crystal	theory	Schottky barrier height for electrons [eV]
Rh(001) on ZrSiO4(101) (zircon structure)	ML-r²SCAN+rVV10 with HSE06 band edges	3.21
RuAl(110) on SrO-ended SrTiO3(001) (cubic perovskite structure)	ML-r²SCAN+rVV10 with HSE06 band edges	0.70
CuAu(101)/ZnTiO3(10−14) interface	ML-r²SCAN+rVV10 with HSE06 band edges	1.55
CuPd(110) on Sc2O3(110) (bixbyite structure)	ML-r²SCAN+rVV10 with HSE06 band edges	2.74
Zn(0001) on YOF(0001) (rhombohedral oxyfluoride structure)	ML-r²SCAN+rVV10 with HSE06 band edges	2.88
Pb(111)/Zr-terminated SrZrO3(101) interface	ML-r²SCAN+rVV10 with HSE06 band edges	1.97
W(110)/4H-type SiC(11−20) interface	ML-r²SCAN+rVV10 with HSE06 band edges	1.39
Pb(001)/SnO2(110) interface	ML-r²SCAN+rVV10 with HSE06 band edges	-0.48
TiN(001)/HfGeO4(001) interface	ML-r²SCAN+rVV10 with HSE06 band edges	1.32
V(110) on YF3(010) (β-YF3 structure)	ML-r²SCAN+rVV10 with HSE06 band edges	3.31
Sn(100)/MgF2(110) interface	ML-r²SCAN+rVV10 with HSE06 band edges	2.65
Cd(0001)/Sr-terminated SrZrO3(010) interface	ML-r²SCAN+rVV10 with HSE06 band edges	2.11
Co(0001)/Mg-terminated KMgF3(001) interface	ML-r²SCAN+rVV10 with HSE06 band edges	4.77
Au(001)/rutile-type GeO2(100) interface	ML-r²SCAN+rVV10 with HSE06 band edges	-0.17
Sn(100)/AlN(11−20) interface	ML-r²SCAN+rVV10 with HSE06 band edges	2.65
Au(001)/Sr2TiO4(001) interface	ML-r²SCAN+rVV10 with HSE06 band edges	1.66
Nb(110) on CaZrO3(001) (orthorhombic perovskite structure)	ML-r²SCAN+rVV10 with HSE06 band edges	1.07
Ag(001)/LiTaO3(11−20) interface	ML-r²SCAN+rVV10 with HSE06 band edges	1.14
Ir(001)/Si2N2O(110) interface	ML-r²SCAN+rVV10 with HSE06 band edges	4.44
Rh(111) on LaPO4(001) (monazite structure)	ML-r²SCAN+rVV10 with HSE06 band edges	3.67
Au(001)/LaScO3(100) interface	ML-r²SCAN+rVV10 with HSE06 band edges	3.06
Bi(0001)/LiGaO2(100) interface	ML-r²SCAN+rVV10 with HSE06 band edges	1.79
Mg(0001)/MgWO4(010) interface	ML-r²SCAN+rVV10 with HSE06 band edges	0.39
Cd(0001)/KBr(001) interface	ML-r²SCAN+rVV10 with HSE06 band edges	2.37